Read every value below as a machine-learned estimate of what the stated method would give, not as a calculation or measurement. Some random noise has been added.

In the estimated r2SCAN description of the H_i defect at an interface site in the amorphous HfSiO4/Si(001) stack (remark: an idealized interface; a learned potential made the glass), the bulk-to-interface segregation energy is about 0.1 eV.
[estimated r2SCAN] The dopant segregation energy (positive if the dopant prefers the semiconductor interior to every interface site) for a single Mo interstitial at the interface that Si(001) forms with Ni2Ga3 (relaxed from COD 7221118) (remark: an idealized interface) is -2.1 eV.
Q: What is the estimated r2SCAN+rVV10 work of separation after relaxation for Al3Sc(111) in contact with rock salt-type ZrC(001) across an interface containing N at an areal density of 8.3 nm^-2 (remark: this method has passed no lab check, and failed one on pairs that react)? A: 1.33 J/m².
System: one Sc atom in an interstitial position as a nearest neighbour of the B-on-Si substitution in Si3N4 (P63/m); functional: estimated HSE06; pair stabilization energy (energy saved by combining two neutral defects into a neutral complex): about 5.7 eV.
The short answer is that the estimated r2SCAN solute segregation energy (energy with the dopant at its preferred interface site less that with it in the semiconductor) for substitutional B on the Ge site where amorphous La0.6Al0.4O1.5 meets Ge(001) (remark: an idealized interface; a learned potential made the glass) is about -1.98 eV.
With exchange and correlation described by estimated r2SCAN, the bulk-to-interface segregation energy for the N-on-Si substitution at the plane of contact between V3B2 and SiGe(001) (remark: an idealized interface) is -4.3 eV.
Result for one O atom in an interstitial position added to a vacant site bordered by three N in substitutional positions in silicon (remark: all defects neutral), estimated HSE06 level, interstitial-to-cluster binding energy: 1.2 eV.
